Surrogate-model predictions

| compound | symmetry | case | method | result |
|---|---|---|---|---|
| Y2O3 | Ia-3 | P interstitial [-1], bixbyite | ML-predicted HSE06 | rate-limiting migration barrier 1.35 eV |
| ZnTe | F-43m | Zr in interstitial configuration [+2], zinc-blende | ML-predicted HSE06 | energy barrier for diffusion (excluding formation) 1.53 eV |
| Al2O3 | R-3c | vacancy-mediated Si diffusion, corundum, on O's site, paired with a vacancy of O, charge -2 | ML-estimated HSE06 | long-range migration barrier 5.11 eV |
| SiC | P63mc | N on Si moving with a neighbouring V_Si in the 0 charge state, 4H | ML-HSE06 | kinetic barrier to long-range diffusion 7.04 eV |
| ZnSe | F-43m | +1 state of Fe in interstitial configuration, zinc-blende | estimated r2SCAN | migration barrier 0.38 eV |
| Si | Fd-3m | migration of interstitial antimony, diamond-cubic, charge -1 | ML-estimated HSE06 | migration enthalpy 0.8 eV |
| ZnO | P63mc | diffusing Mo interstitials [+1], wurtzite | estimated r2SCAN | migration enthalpy 0.86 eV |
| wurtzite GaN | - | +1 state of Cr on interstitial sites | ML-r2SCAN | long-range migration barrier 1.33 eV |
| quartz-type GeO2 | - | interstitially diffusing C in charge state -2 | ML-predicted r2SCAN | activation energy for migration 1.89 eV |
| garnet Y3Al5O12 | - | As interstitial with charge +3 | ML-r2SCAN | migration barrier 1.23 eV |
| hafnon, HfSiO4 | - | interstitial P atoms [+3] | ML-r2SCAN | migration barrier 1.85 eV |
| InP | - | interstitial Cr atom in the +2 charge state, zinc-blende | ML-HSE06 | hopping barrier for long-range diffusion 0.99 eV |